Output of a DFT surrogate for real and hypothetical materials (not simulated directly)

formula	theory	remark	work of separation per unit area [J m-2]
tetragonal AlGaAs2(112) [zincblende (110)] on top of rhombohedral CuAlO2(01-12)	ML-r²SCAN+rVV10	this method failed a lab check	0.7
Fm-3m Mg2Si(111) on Fd-3m Ge(100), fit 2	ML-r²SCAN+rVV10	this method failed a lab check	1.1
monoclinic InGa3N4(010) [wurtzite (11-20)] on top of hexagonal PdTe(10-10)	ML-r²SCAN+rVV10	this method failed a lab check	0.9
rhombohedral CsICl2(01-12) on top of hexagonal Ta5N6(10-10)	ML-r²SCAN+rVV10	this method failed a lab check	2.3
cubic ErAs(100) on top of tetragonal CuPN2(100), lattice match 2	ML-r²SCAN+rVV10	this method failed a lab check	1.7
Fm-3m LiF(100) on Fm-3m BaF2(111)	ML-r²SCAN+rVV10	this method failed a lab check	0.3
orthorhombic SrCO3(001) on top of cubic RbCaF3(100)	ML-r²SCAN+rVV10	this method failed a lab check	0.9
cubic PaN(100) on top of monoclinic Ba2Bi2O5(100)	ML-r²SCAN+rVV10	this method failed a lab check	1.8